Task: estimate the ML-r2SCAN+rVV10 with HSE06 band edges result for TiAl (101) on a BaWO$_4$ (101) substrate.
Answer: electron barrier 1.33 eV

Q: What does ML-r2SCAN+rVV10 with HSE06 band edges give for Sb(0001) on MoO3(100) (molybdite structure)?
A: The electron barrier is 0.42 eV.

Task: estimate the ML-r2SCAN+rVV10 with HSE06 band edges result for Au (001) on a LiGaO$_2$ (010) substrate.
Answer: electron barrier 2.20 eV

Q: What does ML-r2SCAN+rVV10 with HSE06 band edges give for Al (001) on a MgTiO$_3$ (0001) substrate?
A: The electron barrier is 1.06 eV.